Note: every value here is a machine-learned estimate of the named method's result; none was calculated or measured. Some random noise has been added.

The estimated r2SCAN meta-GGA number for the best-site segregation energy (interface minus semiconductor interior) of an interface between VGe$_2$ and SiGe(110) containing sulfur on a host lattice site (remark: an idealized interface) is -2.4 eV.
Going by estimated HSE06 hybrid DFT, the Eb (> 0 is attractive) for neutral pair from neutral constituents for Br_Ge-Sb_Ge in germanium should be about 0.9 eV.
The short answer is that the estimated r2SCAN meta-GGA interfacial segregation energy (energy at the preferred interface site, taking the semiconductor interior as zero) for the Zn_Si substitutional defect at the plane of contact between VN and Si(111) (remark: an idealized interface) is about -1.40 eV.
This section concerns Mg(0001) on LiF(110) with an amount of oxygen equivalent to 0.89 ML where the two meet (remark: not checked against measurements), whose impurity-modified work of separation in estimated r2SCAN meta-GGA is about 1.3 J m-2.
We consider Ti incorporated on the Si sublattice neighboring the O interstitial ($\mathrm{Ti_{Si}}$–$\mathrm{O_{i}}$) in 4H-silicon carbide (P6$_3$mc), for which the estimated HSE06 hybrid DFT E$_{bind}$ (positive = bound) for neutral defects is 1.7 eV.
With the estimated HSE06 hybrid DFT functional, the pair binding energy for neutral defects (energy cost of separating the pair) for a vanadium-on-Zn substitution complexed with a Be-on-Zn substitution in ZnTe (#216) works out to 1.5 eV.
The estimated r2SCAN meta-GGA prediction for the interfacial segregation energy of substitutional phosphorus at the interface of Si(100) with an overlayer of PtGe$_2$ (remark: an idealized interface) is about -1.12 eV.
If you need the interstitial trapping energy (energy before capture minus energy after, neutral charge states throughout) for the ZnV complex in diamond cubic Si (Fd-3m) with the Ni_i defect attached, estimated HSE06 hybrid DFT gives 2.7 eV.
Checked the estimated r2SCAN meta-GGA segregation energy per dopant atom for gold at an interstitial site placed at the Ti$_5$Si$_3$-on-Ge(110) interface (remark: an idealized interface) and got -3.3 eV.
For a system consisting of a pair made of substitutional Ti on the Hf site and the O vacancy in hafnon (HfSiO₄), the estimated HSE06 hybrid DFT binding energy (> 0 is attractive) for neutral defects is 0.3 eV.
Estimated incremental interstitial binding energy for the defect in germanium made by adding an extra iron atom between lattice sites to a dopant-vacancy complex of composition S3V (remark: all defects neutral) (estimated HSE06 hybrid DFT): 2.3 eV.
Note on B-site Cu paired with vanadium at an interstitial site in cubic boron arsenide (F-43m): complex binding energy for neutral defects (positive = bound) with estimated HSE06 hybrid DFT is 2.4 eV.
Here the stepwise interstitial binding energy for silicon-I containing nickel at an interstitial site attached to a dopant-vacancy complex of composition MgV (remark: all defects neutral) is given by estimated HSE06 hybrid DFT as 1.9 eV.
The estimated HSE06 hybrid DFT prediction for the binding energy Eb (neutral defects, positive means attraction) of Au on Si's site next to Ta on Si's site in diamond cubic Si (Fd-3m) is about 1.33 eV.
For Sb on O's site next to interstitial S in bixbyite In2O3 (Ia-3), we find the estimated HSE06 hybrid DFT binding energy (neutral defects, isolated defects minus complex) to be 1.22 eV.
Result for the Ta$_{0.7}$Ga$_{0.3}$O$_{2.2}$/Si(100) interface with boron occupying one Si site (remark: an idealized interface; a learned potential made the glass), estimated r2SCAN meta-GGA level, segregation energy (energy change on moving the dopant from inside the semiconductor to its most stable interface site): 0.0 eV.
According to estimated r2SCAN meta-GGA, the interfacial segregation energy for the Ba/SiGe(110) interface with zirconium at an interstitial site (remark: an idealized interface) equals -2.6 eV.
